{"compound": "Mo3O(10-10) surface", "space_group": "P6_3/mmc, hexagonal", "method": "ML-r2SCAN", "surface energy per unit area [J m⁻²]": 1.90}
{"compound": "Ni4Hf3Ge2Si2", "space_group": "Immm, orthorhombic", "method": "ML-r2SCAN", "shear elastic modulus [GPa]": 109}
{"compound": "LaSeS(201) surface", "space_group": "Pnma, orthorhombic", "method": "ML-r2SCAN", "ionization potential [eV]": 4.44}
{"compound": "W3RuCe2SrO17(11-3) surface", "space_group": "C2/c, monoclinic", "system": "from the bulk band edges", "method": "ML-HSE06", "ionization potential [eV]": 7.94}
{"compound": "Sn2BiAsAu2", "space_group": "P6_3/mmc, hexagonal", "method": "ML-r2SCAN", "remark": "without LO-TO splitting", "highest-frequency Γ mode without LO–TO splitting [cm-1]": 160}
{"compound": "Sn6GaZnCo12MgZr7", "space_group": "Imm2, orthorhombic", "method": "ML-r2SCAN", "estimated VBM–CBM gap [eV]": 0.00}
{"compound": "ZnS(110) contacted by TaPd2", "method": "ML-r2SCAN with HSE06 band edges", "remark": "this method failed a lab check", "Schottky barrier height for electrons [eV]": 1.38}
{"compound": "Ge2AlTe6", "space_group": "C2/m, monoclinic", "method": "ML-HSE06", "estimated VBM–CBM gap [eV]": 0.00}
{"compound": "C38H36", "space_group": "P-1", "method": "ML-r2SCAN+rVV10", "bulk modulus K [GPa]": 11.1}
{"compound": "La5CaS6(001) surface", "space_group": "C2/m, monoclinic", "method": "ML-r2SCAN+rVV10", "electron work function [eV]": 2.71}
{"compound": "CeLi2P2", "space_group": "P-3m1, trigonal", "method": "ML-r2SCAN+rVV10", "average LTC at 300 K excluding isotope scattering, from r2SCAN Boltzmann transport calculations [W m-1 K-1]": 11.0}
{"compound": "Se0.35Ge0.26Sb0.2Pb0.19 glass", "method": "ML-r2SCAN+rVV10", "remark": "a learned potential made the glass", "density ρ [g/cm³]": 5.90}
{"compound": "ZnGaCrO4", "space_group": "Imma", "system": "(110) surface, from the bulk band edges", "method": "ML-r2SCAN+U", "ionization potential [eV]": 5.90}
{"compound": "B4O3F5", "space_group": "Cmcm, orthorhombic", "method": "ML-r2SCAN+U and HSE06", "static k value": 3.62}
{"compound": "Hf3Mo gate on amorphous HfO2, interfacial oxygen 4.5 nm⁻²", "method": "ML-r2SCAN", "remark": "a learned potential made the glass; this method failed a lab check", "effective work function (EWF) [eV]": 3.54}
{"compound": "Zn17Pr2", "space_group": "R-3m, rhombohedral", "method": "ML-r2SCAN", "bulk modulus K [GPa]": 91}